A fitted model's guesses for materials that may not exist (not simulated directly):

[ML-DFT-r2SCAN] AlInTh2Zn5 [No. 164]: bulk modulus = 89 GPa